Neither calculated nor measured, every value below is a machine-learned model's estimate of what the named method would find. Some random noise has been added.

The table lists the estimated HSE06 pairing energy for neutral defects (positive = bound) for the Co_i-V_Ca associate in cubic CaF2 as 9.6 eV.
Evaluating the relaxed work of separation (cost per unit area of detaching the film, with the impurity on the more favourable face) for ζ-Fe2N-type W2C(111) covered first with 3.1e14 atoms/cm² of C and then with Ag(001) (remark: not checked against measurements) with estimated r²SCAN gives about 1.6 J/m2.
The estimated r²SCAN+rVV10 value of the relaxed separation energy per unit area for Rh(111)/monoclinic tungsten trioxide-type WO3(010) with 3.6 atoms/nm² of F between film and substrate (remark: this method failed a lab check: a work of adhesion's change between two substrates) is about 1.30 J/m2.
For Ti-terminated 211 MAX-type Ti2SC(0001) covered first with N at a coverage of 0.89 ML and then with Au(111) (remark: this method has passed no lab check, and failed one on pairs that react), we find the estimated r²SCAN+rVV10 film-substrate work of separation (including relaxation, with the impurity remaining on the surface where it is more stable) to be 0.53 J/m2.
Checked the estimated r²SCAN+rVV10 relaxed work of separation for Co2Si-type Ni2Si(100) covered first with F at a dose of 3.1e14 cm^-2 and then with K(110) (remark: this method has passed no lab check, and failed one on pairs that react) and got 1.04 J/m2.
